Q: What does ML-r2SCAN+U, with PBEsol+U's ε∞ give for YTa2Ti4AlO16 in Cmmm?
A: The static dielectric constant is 92.

Task: estimate the ML-r2SCANh result for SbFeO$_{3}$ in R3c, no. 161.
Answer: static dielectric constant 24

Task: estimate the ML-r2SCAN and r2SCAN+rVV10 result for ZrNb$_{2}$O$_{6}$F$_{2}$ in P$\bar{3}$m1, no. 164.
Answer: static dielectric constant 16

Task: estimate the ML-B3LYP result for NaInSnO$_{4}$ in Pmc2$_{1}$, no. 26.
Answer: static dielectric constant 11

Q: What does ML-r2SCAN give for Sr3SnSeS3 in Pm-3m?
A: The static dielectric constant is 55.

Q: What does ML-HSE06 give for CaHfTa$_{2}$O$_{8}$ in P$\bar{4}$2$_{1}$m, no. 113?
A: The static dielectric constant is 45.

Task: estimate the ML-r2SCAN+U, with HSE06's ε∞ result for CsV2P5O16 in P21/c.
Answer: static dielectric constant 7

Task: estimate the ML-r2SCAN result for NiBe4O5 in P3m1.
Answer: static dielectric constant 8

Q: What does ML-r2SCAN give for CuZn$_{2}$InS$_{4}$ in Pmn2$_{1}$, no. 31?
A: The static dielectric constant is 9.

Q: What does ML-r2SCAN give for MgSnBi5Se2O14 in P1?
A: The static dielectric constant is 30.

Q: What does ML-r2SCAN and r2SCAN+rVV10 give for Cs$_{2}$AgVSe$_{4}$ in Fddd, no. 70?
A: The static dielectric constant is 7.

Q: What does ML-r2SCAN and HSE06 give for Y$_{3}$OsO$_{7}$ in Cmcm, no. 63?
A: The static dielectric constant is 31.

Q: What does ML-r2SCAN+U and HSE06 give for CaV$_{2}$In$_{4}$O$_{11}$ in C2/m, no. 12?
A: The static dielectric constant is 27.

Q: What does ML-r2SCAN give for Cs2PbO3 in Cmc21?
A: The static dielectric constant is 11.

Task: estimate the ML-r2SCAN result for Ba2LaTaO6 in I4/m.
Answer: static dielectric constant 42

Q: What does ML-r2SCAN and r2SCAN+rVV10 give for CsGeI$_{3}$ in R3m, no. 160?
A: The static dielectric constant is 17.

Task: estimate the ML-r2SCAN result for LiHfTa3O10 in Pmma.
Answer: static dielectric constant 46

Q: What does ML-r2SCAN give for ZrTh$_{6}$HfO$_{16}$ in F$\bar{4}$3m, no. 216?
A: The static dielectric constant is 25.

Task: estimate the ML-r2SCAN result for C$_{16}$H$_{12}$CdO$_{5}$ in P2/c, no. 13.
Answer: static dielectric constant 4.7

Task: estimate the ML-r2SCAN and r2SCAN+rVV10 result for SrYCuO$_{2}$Se in Cmcm, no. 63.
Answer: static dielectric constant 15

Q: What does ML-HSE06 give for Ca$_{3}$Ga$_{2}$O$_{6}$ in I4/mmm, no. 139?
A: The static dielectric constant is 23.

Task: estimate the ML-r2SCAN+U and HSE06 result for Mn$_{3}$(SbO$_{4}$)$_{2}$ in P2$_{1}$/c, no. 14.
Answer: static dielectric constant 13

Task: estimate the ML-r2SCAN+U, with HSE06's ε∞ result for TiVO$_{4}$(OH) in P2$_{1}$/c, no. 14.
Answer: static dielectric constant 20

Task: estimate the ML-r2SCAN+rVV10 result for Ba$_{2}$AgSbTe in P6$_{3}$/mmc, no. 194.
Answer: static dielectric constant 17

Task: estimate the ML-r2SCAN result for TaZn$_{2}$H$_{2}$O$_{3}$F$_{5}$ in R$\bar{3}$m, no. 166.
Answer: static dielectric constant 10

Q: What does ML-r2SCAN give for Nd$_{2}$Si$_{2}$O$_{7}$ in P2$_{1}$/c, no. 14?
A: The static dielectric constant is 12.

Task: estimate the ML-r2SCAN and r2SCAN+rVV10 result for As2Se2O in R-3m.
Answer: static dielectric constant 172

Q: What does ML-HSE06 give for LuYAl2O6 in P21/m?
A: The static dielectric constant is 17.

Task: estimate the ML-r2SCANh result for Mg2GeSiN4 in Pmn21.
Answer: static dielectric constant 8

Q: What does ML-r2SCAN+rVV10 give for LiScP$_{2}$S$_{6}$ in P$\bar{3}$1c, no. 163?
A: The static dielectric constant is 9.

Q: What does ML-r2SCAN+rVV10 give for ZrO(NO$_{3}$)$_{2}$ in R$\bar{3}$, no. 148?
A: The static dielectric constant is 8.

Task: estimate the ML-r2SCAN result for Ti3Pt4Sn4 in I-42m.
Answer: static dielectric constant 25